Calculated results with some random noise added

When the hafnium–oxygen complex (Hf_Si–O_i) in α-quartz silicon dioxide is calculated with approximate DFT-HSE06, the binding energy (Hf_Si^0 + O_i^+1 + h⁺ -> (Hf_Si-O_i)^+2, positive means attraction) is 1.54 eV.

When the chlorine–zinc complex (ClO–ZnAl) in α-aluminium oxide (space group No. 167) is calculated with approximate DFT-HSE06, the binding energy (Cl_O^+1 + Zn_Al^0 -> (Cl_O-Zn_Al)^+1, positive means attraction) is 0.88 eV.

When the magnesium–nitrogen complex (MgHf–NO) in o-hafnium dioxide (space group No. 29) is calculated with approximate DFT-HSE06 (remark: the host may rearrange around Mg_Hf–N_O(0); the host may rearrange around Mg_Hf(0)), the binding energy (neutral defects, positive means attraction) is 3.21 eV.

We ran approximate DFT-HSE06 on Ti on Si's site next to interstitial N in 4H-SiC (space group P63mc) (remark: Ti_Si–N_i can rearrange into a lower defect; N_i can rearrange into a lower defect) and found that its binding energy (Ti_Si^0 + N_i^0 -> (Ti_Si-N_i)^0, positive means attraction) is 1.2 eV.

When Al on Zn's site next to N on O's site in InGaZnO4 (space group P2/m) (an ordered alloy) is calculated with approximate DFT-HSE06 (remark: Al_Zn–N_O(+5) has rearranged away from the named sites; Al_Zn–N_O(+5) may not be converged; the host may rearrange around Al_Zn–N_O(+5); N_O(+4) may not be converged), the binding energy (Al_Zn^+1 + N_O^+4 -> (Al_Zn-N_O)^+5, positive means attraction) is -2.09 eV.

We ran approximate DFT-HSE06 on the vacancy–vacancy complex (VCu–VO) in cuprite dicopper oxide (remark: the host may rearrange around v_Cu(0)) and found that its binding energy (neutral defects, positive means attraction) is 0.24 eV.

When the beryllium–vacancy complex (BeB–VB) in cubic boron arsenide (space group No. 216) is calculated with approximate DFT-HSE06, the binding energy (EF at the VBM, positive means attraction) is 0.41 eV.

When the nitrogen–sulfur complex (NGe–SGe) in diamond-cubic germanium is calculated with approximate DFT-HSE06, the binding energy (EF at the CBM, positive means attraction) is 1.65 eV.

We ran approximate DFT-HSE06 on the lanthanum–yttrium complex (LaCa–YCa) in fluorite calcium fluoride and found that its binding energy (EF at midgap, positive means attraction) is -0.34 eV.

When the hafnium–sulfur complex (HfAl–SN) in wurtzite aluminum nitride is calculated with approximate DFT-HSE06, the binding energy (Hf_Al^+1 + S_N^+1 -> (Hf_Al-S_N)^+2, positive means attraction) is -1.04 eV.

We ran approximate DFT-HSE06 on the boron–carbon complex (BGa–CN) in wurtzite gallium(III) nitride and found that its binding energy (B_Ga^0 + C_N^-1 -> (B_Ga-C_N)^-1, positive means attraction) is -0.01 eV.

When the germanium–titanium complex (GeZr–TiZr) in monoclinic zirconium oxide (space group No. 14) is calculated with approximate DFT-HSE06, the binding energy (Ge_Zr^-2 + Ti_Zr^0 -> (Ge_Zr-Ti_Zr)^-2, positive means attraction) is 0.32 eV.

We ran approximate DFT-HSE06 on a vacancy of Si next to interstitial F in diamond cubic Si (space group Fd-3m) and found that its binding energy (V_Si^-1 + F_i^+1 -> (V_Si-F_i)^0, positive means attraction) is 2.49 eV.

We ran approximate DFT-HSE06 on F on O's site next to a vacancy of N in Si2N2O (space group Cmc21) (remark: F_O–v_N(0) can rearrange into a lower defect; F_O–v_N can rearrange into a lower defect; the host may rearrange around F_O(0); v_N(0) can rearrange into a lower defect; v_N can rearrange into a lower defect) and found that its binding energy (neutral defects, positive means attraction) is 2.92 eV.

When the silver–aluminum complex (AgZn–AlZn) in zincblende zinc(II) sulfide is calculated with approximate DFT-HSE06, the binding energy (Ag_Zn^0 + Al_Zn^+1 -> (Ag_Zn-Al_Zn)^+1, positive means attraction) is 0.17 eV.

When the silicon–oxygen complex (Si_Y–O_i) in C-type yttrium(III) oxide is calculated with approximate DFT-HSE06 (remark: the host may rearrange around Si_Y–O_i(0)), the binding energy (neutral defects, positive means attraction) is 3.31 eV.

When F on O's site next to a vacancy of Sc in cubic Sc2O3 (space group Ia-3) is calculated with approximate DFT-HSE06, the binding energy (F_O^+1 + V_Sc^-3 -> (F_O-V_Sc)^-2, positive means attraction) is 1.11 eV.

When the tellurium–hydrogen complex (Te_Sb–H_i) in zincblende gallium antimonide (space group No. 216) is calculated with approximate DFT-HSE06 (remark: the host may rearrange around Te_Sb–H_i(0)), the binding energy (EF at the VBM, positive means attraction) is -0.34 eV.

When the germanium–titanium complex (GeSi–TiSi) in β-silicon nitride (space group No. 176) is calculated with approximate DFT-HSE06, the binding energy (Ge_Si^0 + Ti_Si^-1 -> (Ge_Si-Ti_Si)^-1, positive means attraction) is -0.05 eV.

We ran approximate DFT-HSE06 on the silicon–titanium complex (SiHf–TiHf) in hafnon (hafnium orthosilicate) and found that its binding energy (neutral defects, positive means attraction) is 0.81 eV.

When P on Si's site next to interstitial H in ZrSiO4 (space group I41/amd) is calculated with approximate DFT-HSE06, the binding energy (EF at midgap, positive means attraction) is -0.05 eV.

We ran approximate DFT-HSE06 on the nitrogen–silicon complex (NO–SiHf) in monoclinic HZO (space group No. 7) (atomically ordered alloy) and found that its binding energy (neutral defects, positive means attraction) is 1.04 eV.

When the yttrium–yttrium complex (YTi–YTi) in anatase titania (space group No. 141) is calculated with approximate DFT-HSE06 (remark: the host may rearrange around Y_Ti–Y_Ti(+1); the host may rearrange around Y_Ti(+1)), the binding energy (Y_Ti^0 + Y_Ti^+1 -> (Y_Ti-Y_Ti)^+1, positive means attraction) is 0.04 eV.

We ran approximate DFT-HSE06 on the chlorine–nitrogen complex (ClSe–NSe) in 2H-tungsten diselenide and found that its binding energy (Cl_Se^+1 + N_Se^-1 -> (Cl_Se-N_Se)^0, positive means attraction) is 0.94 eV.

We ran approximate DFT-HSE06 on the sodium–sodium complex (NaZn–NaZn) in zincite (zinc(II) oxide) (remark: a level of Na_Zn may be missing) and found that its binding energy (EF at midgap, positive means attraction) is -0.07 eV.

We ran approximate DFT-HSE06 on P on Ge's site next to a vacancy of O in alpha-quartz GeO2 (space group P3121) (remark: the host may rearrange around P_Ge(-1)) and found that its binding energy (P_Ge^-1 + V_O^0 -> (P_Ge-V_O)^-1, positive means attraction) is -0.35 eV.

We ran approximate DFT-HSE06 on the magnesium–oxygen complex (MgGa–OP) in cubic gallium(III) phosphide and found that its binding energy (Mg_Ga^-1 + O_P^-1 -> (Mg_Ga-O_P)^-2, positive means attraction) is 1 eV.

When the aluminum–boron complex (AlC–BC) in diamond (carbon) is calculated with approximate DFT-HSE06, the binding energy (Al_C^0 + B_C^-1 -> (Al_C-B_C)^-1, positive means attraction) is -0.02 eV.